Calculated results with some random noise added

theta-alumina, Ga_Al-Ga_Al complex / approximate hybrid DFT (HSE06) / binding energy Eb for EF at midgap (positive if bound): -0.65 eV
monoclinic zirconia in P21/c, Ca_Zr-Sr_Zr complex / approximate hybrid DFT (HSE06) (remark: the host may rearrange around Ca_Zr–Sr_Zr(0); the host may rearrange around Ca_Zr(0); the host may rearrange around Sr_Zr(0)) / binding energy Eb for neutral pair from neutral constituents (positive if bound): 1.1 eV
h-BN in P63/mmc, Mg on B's site next to a vacancy of B / approximate hybrid DFT (HSE06) (remark: Mg_B–v_B(+1) can rearrange into a lower defect; Mg_B–v_B can rearrange into a lower defect; v_B can rearrange into a lower defect) / binding energy Eb for EF at the VBM (positive if bound): 3.27 eV
m-hafnium oxide, Ti_Hf-F_i complex / approximate hybrid DFT (HSE06) (remark: Ti_Hf–F_i can rearrange into a lower defect; F_i can rearrange into a lower defect) / binding energy Eb for (Ti_Hf–F_i)³⁻ formed from Ti_Hf²⁻ + F_i⁻ (positive if bound): -0.38 eV
InGaZnO4 in P2/m, Mg on Zn's site next to a vacancy of Zn, an ordered alloy / approximate hybrid DFT (HSE06) / binding energy Eb for (Mg_Zn–v_Zn)²⁻ formed from Mg_Zn⁰ + v_Zn²⁻ (positive if bound): 0.05 eV
zinc-blende SiGe in F-43m, B on Ge's site next to a vacancy of Si, an ordered alloy / approximate hybrid DFT (HSE06) / binding energy Eb for (B_Ge–v_Si)⁺ formed from B_Ge⁻ + v_Si⁺ + h⁺ (positive if bound): 0.25 eV
hexagonal La2O3 in P-3m1, Hf on La's site next to interstitial O / approximate hybrid DFT (HSE06) / binding energy Eb for (Hf_La–O_i)⁺ formed from Hf_La⁺ + O_i⁰ (positive if bound): 0.35 eV
wurtzite GaN in P63mc, Ge on Ga's site next to Zn on Ga's site / approximate hybrid DFT (HSE06) / binding energy Eb for (Ge_Ga–Zn_Ga)⁰ formed from Ge_Ga⁺ + Zn_Ga⁻ (positive if bound): 0.42 eV
diamond (carbon), Ge_C-P_C complex / approximate hybrid DFT (HSE06) / binding energy Eb for EF at midgap (positive if bound): -1.95 eV
α-quartz germanium dioxide, F_O-v_Ge complex / approximate hybrid DFT (HSE06) (remark: F_O–v_Ge(-3) may not be converged; F_O–v_Ge can rearrange into a lower defect; v_Ge(-4) may not be converged; v_Ge can rearrange into a lower defect) / binding energy Eb for EF at the CBM (positive if bound): 2.27 eV
wurtzite aluminum nitride in P63mc, B_Al-Y_Al complex / approximate hybrid DFT (HSE06) / binding energy Eb for (B_Al–Y_Al)⁻ formed from B_Al⁰ + Y_Al⁰ + e⁻ (positive if bound): 0.62 eV
2H-molybdenum disulfide, Re_Mo-v_Mo complex / approximate hybrid DFT (HSE06) (remark: the donor level of Re_Mo is probably too deep) / binding energy Eb for (Re_Mo–v_Mo)⁰ formed from Re_Mo⁺ + v_Mo⁻ (positive if bound): 0.57 eV
monoclinic ordered Hf0.5Zr0.5O2 in Pc, Sc_Hf-Ta_Hf complex, an ordered alloy / approximate hybrid DFT (HSE06) (remark: the host may rearrange around Sc_Hf(+1)) / binding energy Eb for Fermi level at the host's own trapped hole's level (positive if bound): -0.02 eV
β-gallium oxide in C2/m, In_Ga-v_Ga complex / approximate hybrid DFT (HSE06) (remark: In_Ga–v_Ga(-3) may not be converged; In_Ga–v_Ga can rearrange into a lower defect; v_Ga can rearrange into a lower defect) / binding energy Eb for (In_Ga–v_Ga)³⁻ formed from In_Ga⁰ + v_Ga³⁻ (positive if bound): -0.2 eV
zinc-blende CdTe in F-43m, Ag on Cd's site next to interstitial H / approximate hybrid DFT (HSE06) / binding energy Eb for neutral pair from neutral constituents (positive if bound): 2.02 eV
cubic magnesium oxide in Fm-3m, Li_Mg-v_Mg complex / approximate hybrid DFT (HSE06) / binding energy Eb for (Li_Mg–v_Mg)³⁻ formed from Li_Mg⁻ + v_Mg²⁻ (positive if bound): -1.26 eV
diamond cubic silicon, B_Si-Te_Si complex / approximate hybrid DFT (HSE06) / binding energy Eb for neutral pair from neutral constituents (positive if bound): 1.85 eV
wurtzite zinc oxide, Na_Zn-S_O complex / approximate hybrid DFT (HSE06) (remark: Na_Zn–S_O(+5) can rearrange into a lower defect; the host may rearrange around Na_Zn–S_O(+5); Na_Zn–S_O(+5) may not be converged; a level of Na_Zn may be missing; the host may rearrange around S_O(+2)) / binding energy Eb for (Na_Zn–S_O)⁵⁺ formed from Na_Zn⁻ + S_O²⁺ + 4 h⁺ (positive if bound): 4.31 eV
zinc-blende GaAs in F-43m, Zn on Ga's site next to interstitial H / approximate hybrid DFT (HSE06) / binding energy Eb for EF at the VBM (positive if bound): 0.78 eV
β-Si3N4 in P63/m, C on N's site next to P on Si's site / approximate hybrid DFT (HSE06) / binding energy Eb for (C_N–P_Si)²⁺ formed from C_N⁺ + P_Si⁺ (positive if bound): 0.13 eV
cubic zinc telluride in F-43m, N_Te-N_Te complex / approximate hybrid DFT (HSE06) (remark: a lower state of N_Te–N_Te(-1) may be missing) / binding energy Eb for neutral pair from neutral constituents (positive if bound): -0.24 eV
rutile tin dioxide in P42/mnm, F_O-Zn_Sn complex / approximate hybrid DFT (HSE06) / binding energy Eb for (F_O–Zn_Sn)⁻ formed from F_O⁺ + Zn_Sn²⁻ (positive if bound): 1.18 eV
rutile (titanium dioxide), Al_Ti-Nb_Ti complex / approximate hybrid DFT (HSE06) (remark: sensitive to the host's soft mode) / binding energy Eb for neutral pair from neutral constituents (positive if bound): 2.89 eV
α-quartz silica, C_Si-v_O complex / approximate hybrid DFT (HSE06) (remark: some electrons of C_Si(-2) may be the host's own; the host may rearrange around C_Si(-2)) / binding energy Eb for (C_Si–v_O)²⁻ formed from C_Si²⁻ + v_O⁰ (positive if bound): 2.05 eV